Estimates for ideal, clean interfaces

Crystal	Method	Remark	Work of separation [J/m²]
Ti2N(210)/TbMg(100) junction	estimated r2SCAN+rVV10	-	2.81
Pnma YF3(101) on Fm-3m ThO2(111)	estimated r2SCAN+rVV10	-	1.07
SnO2(110)/monoclinic BiVO4(010) junction	estimated r2SCAN+rVV10	-	1.26
Ag2SO4(011)/TiS3(10-1) junction	estimated r2SCAN+rVV10	-	0.63
Bi(0001) on top of α-cristobalite-structured SiO2(001)	estimated r2SCAN+rVV10	this method failed a lab check: a work of adhesion's change between two substrates	0.6
Cmcm Zr3AlN(001) on P6/mmm ZrB2(10-11)	estimated r2SCAN+rVV10	-	3.07
Cu2SnTe3(101)/NbSi2(0001) junction	estimated r2SCAN+rVV10	-	1.75
SrNbO3(101)/YGe3(010) junction	estimated r2SCAN+rVV10	-	3.07
La(111) on Al2O3(0001) (corundum structure)	estimated r2SCAN+rVV10	this method failed a lab check: a work of adhesion's change between two substrates	1.9
P4/mmm MnGa(001) on R-3m Sr2NI(0001)	estimated r2SCAN+rVV10	this method failed a lab check: work of separation	0.47
Cu3TaSe4(100)/SrO(100) junction	estimated r2SCAN+rVV10	-	0.92
Mo2B(211)/Ir(111) junction	estimated r2SCAN+rVV10	-	5.71